Estimates from a network trained on simulations for possibly hypothetical materials:

ZrAl [Cmcm], (001) surface plane
functional: ML-r2SCAN
work function: 3.91 eV